Estimates for ideal, clean interfaces

Compound, Theory, Remark, Work of separation (WoS) [J/m^2]
hexagonal NiAs(10-10) on top of hexagonal MgB2(10-11), ML-predicted r2SCAN+rVV10, -, 1.8
orthorhombic W2C(010) on top of monoclinic ZnV2O6(001), ML-predicted r2SCAN+rVV10, this method failed a lab check: work of separation, 2.39
orthorhombic NiB(010) on top of orthorhombic ZnAs(100), ML-predicted r2SCAN+rVV10, this method failed a lab check: work of separation, 1.28
P21/m TaS3(10-1) on Cmcm ZrSi2(010), ML-predicted r2SCAN+rVV10, -, 1.99
tetragonal IrO2(110) on top of cubic MgSe2(100), ML-predicted r2SCAN+rVV10, this method failed a lab check: work of separation, 1.96
P42/mnm NiF2(101) on I41/amd TiO2(101), ML-predicted r2SCAN+rVV10, -, 0.76
cubic PtSn2(111) on top of InSe(0001) (P63/mmc), ML-predicted r2SCAN+rVV10, this method failed a lab check: work of separation, 0.31
cubic Bi2Ir2O7(110) on top of cubic AcH2(110), ML-predicted r2SCAN+rVV10, -, 3.64
cubic Ca(100) on top of hexagonal Co(0001), ML-predicted r2SCAN+rVV10, -, 2.54
cubic HfMo2(110) on top of monoclinic HfS3(001), ML-predicted r2SCAN+rVV10, this method failed a lab check: work of separation, 2.87
tetragonal Zr5Te4(100) on top of monoclinic ZrTe3(10-1), ML-predicted r2SCAN+rVV10, -, 0.83
hexagonal FeSn(0001) on top of orthorhombic YCrO3(110), ML-predicted r2SCAN+rVV10, this method failed a lab check: work of separation, 1.77